Calculated results with some random noise added

## diamond cubic silicon (space group Fd-3m, cubic), Se_Si–S_Si
approximate DFT-HSE06 results
binding energy (positive if they attract) (S_Si(+1) + Se_Si(0) → S_Si–Se_Si(+1)): 1.93 eV

## orthorhombic hafnium oxide (space group Pca2_1, orthorhombic), Sr_Hf–Mg_Hf
approximate DFT-HSE06 results
remark: the host may rearrange around Mg_Hf–Sr_Hf(-2)
binding energy (positive if they attract) (Mg_Hf(-2) + Sr_Hf(0) → Mg_Hf–Sr_Hf(-2)): 1.46 eV

## 4H-silicon carbide, V_C–P_Si
approximate DFT-HSE06 results
binding energy (positive if they attract) (P_Si(+1) + v_C(+1) → P_Si–v_C(+2)): -0.54 eV

## monoclinic ZrO2 (space group P21/c), Mg on Zr's site next to Si on Zr's site
approximate DFT-HSE06 results
remark: some electrons of Mg_Zr–Si_Zr(-3) may be the host's own; some electrons of Si_Zr(-2) may be the host's own
binding energy (positive if they attract) (Fermi level at the conduction band's bottom): -0.17 eV

## gallium antimonide-I, V_Ga–Si_Sb
approximate DFT-HSE06 results
remark: Si_Sb–v_Ga can rearrange into a lower defect
binding energy (positive if they attract) (between neutral defects): -0.83 eV

## quartz (silica) (space group P3_221, trigonal), S_O–N_O
approximate DFT-HSE06 results
binding energy (positive if they attract) (Fermi level at mid-gap): 0.26 eV

## rutile TiO2 (space group P42/mnm), Mg on Ti's site next to interstitial H
approximate DFT-HSE06 results
remark: sensitive to the host's soft mode; the host may rearrange around Mg_Ti–H_i(+2)
binding energy (positive if they attract) (Mg_Ti(0) + H_i(+1) + h⁺ → Mg_Ti–H_i(+2)): 0.29 eV

## cubic scandium oxide, F_O–F_O
approximate DFT-HSE06 results
binding energy (positive if they attract) (F_O(+1) + F_O(+1) → F_O–F_O(+2)): -0.16 eV

## rutile GeO2 (space group P42/mnm), Si on Ge's site next to a vacancy of Ge
approximate DFT-HSE06 results
remark: Si_Ge–v_Ge(+2) can rearrange into a lower defect; Si_Ge–v_Ge can rearrange into a lower defect; v_Ge(0) can rearrange into a lower defect; the host may rearrange around v_Ge(0); v_Ge can rearrange into a lower defect
binding energy (positive if they attract) (Fermi level at the valence band's top): 0.26 eV

## beta-Si3N4 (space group P63/m), Ti on Si's site next to interstitial H
approximate DFT-HSE06 results
binding energy (positive if they attract) (Ti_Si(-1) + H_i(+1) → Ti_Si–H_i(0)): 0.73 eV

## 2H-molybdenum disulfide, V_S–V_Mo
approximate DFT-HSE06 results
binding energy (positive if they attract) (between neutral defects): 2.3 eV

## hafnon (hafnium silicate), H_i–H_i
approximate DFT-HSE06 results
binding energy (positive if they attract) (between neutral defects): 4.79 eV

## cubic carbon (space group Fd-3m, cubic), H_i–Si_C
approximate DFT-HSE06 results
binding energy (positive if they attract) (Si_C(0) + H_i(-1) → Si_C–H_i(-1)): -0.1 eV

## alpha-alumina (space group R-3c, rhombohedral), H_i–N_O
approximate DFT-HSE06 results
binding energy (positive if they attract) (N_O(-1) + H_i(+1) → N_O–H_i(0)): 2.42 eV

## hexagonal gallium nitride, Ga_i–B_Ga
approximate DFT-HSE06 results
binding energy (positive if they attract) (between neutral defects): 3.53 eV

## monoclinic HZO (space group Pc, monoclinic), Mg_Hf–F_O, long-range-ordered alloy
approximate DFT-HSE06 results
binding energy (positive if they attract) (F_O(+1) + Mg_Hf(-2) → F_O–Mg_Hf(-1)): 0.75 eV

## InGaZnO4 (space group P2/m), Hf on In's site next to Mg on Zn's site, an ordered alloy
approximate DFT-HSE06 results
binding energy (positive if they attract) (between neutral defects): 0.15 eV

## cubic indium oxide, H_i–Al_In
approximate DFT-HSE06 results
binding energy (positive if they attract) (Al_In(0) + H_i(+1) → Al_In–H_i(+1)): 0.78 eV

## cubic boron nitride (space group F-43m, cubic), H_i–O_N
approximate DFT-HSE06 results
binding energy (positive if they attract) (between neutral defects): 3.55 eV

## zincite (zinc oxide), N_O–Al_Zn
approximate DFT-HSE06 results
binding energy (positive if they attract) (Al_Zn(+1) + N_O(-1) → Al_Zn–N_O(0)): 0.46 eV

## 2H-aluminum nitride, V_N–Zr_Al
approximate DFT-HSE06 results
binding energy (positive if they attract) (Fermi level at mid-gap): -0.14 eV

## cubic gallium arsenide, H_i–Ga_As
approximate DFT-HSE06 results
binding energy (positive if they attract) (Ga_As(-1) + H_i(+1) → Ga_As–H_i(0)): 1.92 eV

## β-Ga2O3 (space group C2/m), Hf on Ga's site next to Ti on Ga's site
approximate DFT-HSE06 results
binding energy (positive if they attract) (Hf_Ga(+1) + Ti_Ga(+1) → Hf_Ga–Ti_Ga(+2)): -0.25 eV

## zinc-blende GaP (space group F-43m), Si on Ga's site next to interstitial H
approximate DFT-HSE06 results
binding energy (positive if they attract) (between neutral defects): 3.03 eV

## cassiterite (tin dioxide), V_O–Zn_Sn
approximate DFT-HSE06 results
binding energy (positive if they attract) (between neutral defects): 5.11 eV

## rhombohedral lanthanum aluminate, V_O–V_La
approximate DFT-HSE06 results
binding energy (positive if they attract) (Fermi level at the conduction band's bottom): -0.23 eV

## A-type lanthanum oxide, V_O–N_O
approximate DFT-HSE06 results
remark: a level of v_O(-1) may be missing; a level of N_O–v_O may be missing
binding energy (positive if they attract) (N_O(-1) + v_O(-1) → N_O–v_O(-2)): 0.07 eV

## tungstenite (tungsten disulfide) (space group P6_3/mmc, hexagonal), Ta_W–Cl_S
approximate DFT-HSE06 results
binding energy (positive if they attract) (Cl_S(+1) + Ta_W(-1) → Cl_S–Ta_W(0)): 0.76 eV